Surrogate-model predictions

Compound; Method; Remark; Work of interfacial separation [J m-2]
rhombohedral Pt₃Te₄(0001)/cubic Ir(111); surrogate r²SCAN+rVV10; -; 2
Pm-3m YPd3(100) on P42/mnm MgSb2O6(100); surrogate r²SCAN+rVV10; this method failed a lab check: work of separation; 2.7
cubic ScAl₃(110)/tetragonal MnPt(110); surrogate r²SCAN+rVV10; -; 3.3
tetragonal InGaAs₂(100) [zincblende (110)]/cubic GaSb(100); surrogate r²SCAN+rVV10; -; 1.1
hexagonal Nb₄AlC₃(0001)/hexagonal PtSn(10-10); surrogate r²SCAN+rVV10; -; 3.1
hexagonal Sc₅Si₃(10-10)/cubic Pd(100); surrogate r²SCAN+rVV10; -; 4.7
P41212 TeO2(101) on R-3 ZnGeO3(0001); surrogate r²SCAN+rVV10; -; 0.9
P21/m MoTe2(001) on P63/mmc Mg(0001); surrogate r²SCAN+rVV10; -; 0.7
hexagonal InN(0001)A/trigonal SrMg₂N₂(0001); surrogate r²SCAN+rVV10; -; 2.5
cubic TlBr(110)/cubic SiC₂N₄(110); surrogate r²SCAN+rVV10; -; 0.2
Pm-3m SrMg(110) on C2/m Nb2Se(001); surrogate r²SCAN+rVV10; -; 1.3
monoclinic CuAl(10-1)/hexagonal Cd(0001); surrogate r²SCAN+rVV10; -; 1.6